Machine-learning estimates, not calculations

Within surrogate HSE06, an extra, interstitial oxygen atom beside magnesium at an indium site in bixbyite In2O3 (space group Ia-3) (remark: shallow levels aren't counted) is found to have an energy of the 0/-1 transition above the valence band top of 1.71 eV.
Within ML-HSE06, a nearest-neighbor pair of a Fe interstitial and Ta in place of one Hf atom in m-HfO2 (remark: shallow levels aren't counted) is found to have a transition level for +2/+1 relative to the VBM of 3.26 eV.
Within ML-estimated HSE06, Fe on Al's site next to S on N's site in wurtzite AlN is found to have a binding energy (attraction positive) for Fe_Al(0) + S_N(+1) → Fe_Al–S_N(+1) of 0.25 eV.
Within ML-predicted HSE06, La substituting for Si and Mg at a site normally held by Si side by side in orthorhombic Si2N2O (remark: shallow levels aren't counted) is found to have a 0/-1 level below the conduction band minimum of 4.87 eV.